## Si10Sb59Te31 glass
ML-r2SCAN+rVV10 results
remark: a learned potential made the glass
Young's modulus: 26 GPa

## amorphous Ge43Sb10Ag8Te39
ML-r2SCAN+rVV10 results
remark: a learned potential made the glass
Young's modulus: 36 GPa

## 70.1SiO2·18.8Y2O3·11B2O3 glass
ML-r2SCAN+rVV10 results
remark: a learned potential made the glass
Young's modulus: 73 GPa

## amorphous Mo78P17Sr5 oxide
ML-r2SCAN+rVV10 results
remark: a learned potential made the glass
Young's modulus: 41 GPa

## Co36Fe35Sr21Sn8 glass
ML-DFT (r2SCAN) results
remark: a learned potential made the glass; the modulus is about 15% above a fully relaxed glass's
Young's modulus: 58 GPa

## amorphous Ge17Se66S17
ML-r2SCAN+rVV10 results
remark: a learned potential made the glass
Young's modulus: 12 GPa

## 31.8Al2O3·43.9HfO2·19.7La2O3·4.5SrO glass
ML-r2SCAN+rVV10 results
remark: a learned potential made the glass
Young's modulus: 113 GPa

## amorphous Si55Hf27Al18 oxide
ML-r2SCAN+rVV10 results
remark: a learned potential made the glass
Young's modulus: 85 GPa

## Mg66Y19B15 glass
ML-DFT (r2SCAN) results
remark: a learned potential made the glass; the modulus is about 15% above a fully relaxed glass's
Young's modulus: 43 GPa

## Co50Fe30Sc6B14 glass
ML-DFT (r2SCAN) results
remark: a learned potential made the glass; the modulus is about 15% above a fully relaxed glass's
Young's modulus: 154 GPa

## amorphous C53Cu27B20
ML-DFT (r2SCAN) results
remark: a learned potential made the glass; the modulus is about 15% above a fully relaxed glass's
Young's modulus: 144 GPa

## amorphous Hf44Cr24Ga20Zn12 oxide
ML-r2SCAN+rVV10 results
remark: a learned potential made the glass
Young's modulus: 109 GPa